Estimates, from a fitted model

# ML-estimated band gap [eV]; ML-estimated Debye temperature θ_D [K]; ML-estimated mean atomic volume [Å³/atom]
F-43m P0.8InSb0.2: 0.9, 270, 27.0
Ge2Sb2SeS4: 1.5, 230, 24.2
Na2AlBiTe2O10: 3.2, 430, 12.13
Co2.45Rh0.55O4: 1.3, 440, 9.90
Cu3OPt0.14Ir0.035: 1.5, 280, 12.23
La3B(SeO)3: 2.1, 260, 20.6
CuGa0.5Mn0.5O2: 2.0, 400, 11.47
Zn0.7Mg0.3Se: 3.1, 260, 23.6
EuBiP2O8: 2.9, 380, 12.74
CuIn0.9Al0.1Se2: 1.1, 230, 24.0
Eu0.99Ge0.01S: 1.7, 270, 26.5
Na2NiSi3S8: 2.3, 280, 21.5
TbV2S8Bi: 1.0, 250, 22.0
K8Zn3GeAs6: 1.1, 220, 29.8
K2Rb3InO4: 3.0, 230, 21.4
CeMgSe3: 1.5, 240, 25.1